Estimates, from a fitted model

For each compound: ML-estimated average volume per atom [Å³]; ML-estimated coefficient of linear thermal expansion [10⁻⁶/K]; ML-estimated Debye temperature [K]; ML-estimated highest optical mode frequency [cm⁻¹]
Li₃Ag₃W₂O₆F₆ (R3̄): 12.37 20.4 231 910
Ce₂Fe₂₁Au₆: 14.40 11.5 300 320
H₅C₂SO: 9.99 27.6 277 3300
K1.94Rb0.06NaYbI6 (P4/nbm): 42.3 31.4 117 170
P₂PbO₇: 13.38 9.9 367 1200
CeSClO₄: 15.33 12.8 345 1200
CsBa₃Al₂H₂N₃O: 18.96 14.4 246 1300
ErSc2Zn20Co6: 14.70 15.7 364 300
Dy₀.₇Tb₀.₁₇₅Gd₀.₀₇₅Eu₀.₀₅GaO₃: 11.89 8.0 479 730
KCo(MoO4)2: 15.97 17.6 291 950
Fe₂Cu₃O₆: 10.47 8.7 418 660
RbSi₂Au₃: 21.9 21.3 187 360
Ce₃Ga₅O₁₂: 12.76 8.0 466 750
Ag2Ca3Al2F14: 13.08 16.3 382 620
RbLa₂Cl₅ (P2₁/c): 29.9 26.0 189 250
H8NiHf6N2Cl2: 11.13 12.2 336 1500
Ni₃BPO₃: 10.00 11.4 469 990
Rb₄Y₂₁S₂₅: 22.6 14.3 306 310
Cs2RbDyCl0.5F5.5: 23.7 28.9 197 470
Y₂NBr₃: 25.7 17.0 199 440
Sb₁₅Ir₂Pd₁₅ (Pm3̄m): 19.44 13.1 223 210
K₄VCdAg₅C₂: 25.0 25.6 180 700
HfNbSSnVC₅: 13.39 6.8 403 990
RbSbP2S6: 25.4 20.1 196 570